Surrogate-model predictions

When SrS(100) on Na₃As(0001) is calculated with ML-estimated r²SCAN+rVV10, the work of separation is 0.51 J/m^2. We ran ML-estimated r²SCAN+rVV10 on P63/mmc ZrNi3(10-10) on R-3m As(0001) and found that its work of separation is 2.13 J/m^2. When the Al(111)–In₂O₃(011̄2) (corundum type) interface is calculated with ML-estimated r²SCAN+rVV10 (remark: this method failed a lab check: a work of adhesion's change between two substrates), the work of separation is 2.09 J/m^2. We ran ML-estimated r²SCAN+rVV10 on BeS(110) on AgAlTe₂(101) and found that its work of separation is 0.28 J/m^2. We ran ML-estimated r²SCAN+rVV10 on hexagonal La(0001) on Cr₅B₃(112) and found that its work of separation is 3.47 J/m^2. When Sc₂C(0001) on Hf(0001) is calculated with ML-estimated r²SCAN+rVV10, the work of separation is 3.39 J/m^2. We ran ML-estimated r²SCAN+rVV10 on Y₂C(0001) on BaPdS₂(110) (remark: this method failed a lab check: work of separation) and found that its work of separation is 2.94 J/m^2. When Si(110) on Bi₂Te₂S(0001) is calculated with ML-estimated r²SCAN+rVV10, the work of separation is 0.38 J/m^2. When NbIr₃(110) on LiZn(111) is calculated with ML-estimated r²SCAN+rVV10, the work of separation is 3.88 J/m^2. We ran ML-estimated r²SCAN+rVV10 on WN(101̄0) on LaOS(111) (remark: this method failed a lab check: work of separation) and found that its work of separation is 0.81 J/m^2. We ran ML-estimated r²SCAN+rVV10 on Nb₃Si₂(100) on Ge₂ON₂(110) (remark: this method failed a lab check: work of separation) and found that its work of separation is 2.67 J/m^2. When Te₂SO₇(010) on NaBr(100) is calculated with ML-estimated r²SCAN+rVV10, the work of separation is 0.06 J/m^2.